ML-r²SCAN predicts that LaMg9SiBr (I4mm, tetragonal) has an interband part of Im ε(ω) at a photon energy of 0.5 eV of 77.